Machine-learning estimates, not calculations

Task: estimate the ML-predicted r²SCAN+rVV10 result for P42/mnm MoO2(100) on P4mm PbTiO3(100) (remark: this method failed a lab check: work of separation).
Answer: interface separation energy 0.86 J/m^2

Q: What does ML-predicted r²SCAN+rVV10 give for Pm-3m YAg(110) on P-421c Pd4S(100)?
A: The interface separation energy is 3.76 J/m^2.

Q: What does ML-predicted r²SCAN+rVV10 give for Fm-3m Ag(100) on Fm-3m ScSe(100)?
A: The interface separation energy is 0.99 J/m^2.

Q: What does ML-predicted r²SCAN+rVV10 give for cubic KBr(100) with a monoclinic Ga<sub>2</sub>O<sub>3</sub>(100) overlayer?
A: The interface separation energy is 0.31 J/m^2.

Task: estimate the ML-predicted r²SCAN+rVV10 result for cubic YH<sub>2</sub>(111) with a W(111) [Pm-3n] overlayer.
Answer: interface separation energy 3.17 J/m^2

Q: What does ML-predicted r²SCAN+rVV10 give for P63/m Ba4Ta2O9(0001) on R-3m KPrO2(0001)?
A: The interface separation energy is 1.05 J/m^2.

Q: What does ML-predicted r²SCAN+rVV10 give for Os(0001) on Na2O(111) (antifluorite structure) (remark: this method failed a lab check: a work of adhesion's change between two substrates)?
A: The work of interfacial separation per unit area is 0.75 J/m^2.

Q: What does ML-predicted r²SCAN+rVV10 give for Im-3m Mo(110) on I41/amd ScPO4(110) (remark: this method failed a lab check: work of separation)?
A: The interface separation energy is 1.4 J/m^2.